{"formula": "EuGe(BO3)2", "sg": "No. 148", "case": "Eu vacancy diffusion, ion charge: 2, path: the easiest", "xc": "ML-r2SCAN on a learned potential's paths", "migration barrier [eV]": 2.35}